Within ML-r2SCAN+U+rVV10, Co3(HPO4)(H2PO4)(OH)6·6H2O (P1, #1) is found to have a ΔE_f of -1.37 eV per atom. Within ML-r2SCAN with HSE06 band edges, the interface between Mg2La and H-terminated diamond(100) (remark: this method failed a lab check) is found to have an electron barrier height of 4.16 eV. a film of RuAl(110) on B-terminated AlB2(0001) was studied in ML-r2SCAN+rVV10 (remark: this method failed a lab check), where its ideal work of separation equals 4.16 J/m². Within ML-r2SCAN+rVV10, the Cs6Se2S (20-1) surface (C2/m, #12) is found to have an E_vac − E_VBM of 2.49 eV. a-La0.8Hf0.2O0.97N0.42/GaN was studied in ML-r2SCAN with hybrid band edges (remark: a learned potential made the glass; this method failed a lab check), where its electron injection barrier equals 0.93 eV. the La2N (10-14) surface (R-3m, #166) was studied in ML-DFT-r2SCAN, where its E_surf equals 0.65 J/m². Within ML-r2SCAN+rVV10 with HSE06 band edges, rhombohedral MgAl2Se4(0001) on top of hexagonal WS2(0001) is found to have a valence band offset of MgAl2Se4 with respect to WS2 of 0.07 eV. Within ML-DFT-r2SCAN, amorphous Ge47As27Sb5Se21 (remark: a learned potential made the glass) is found to have a static dielectric constant ε_0 of 22.2.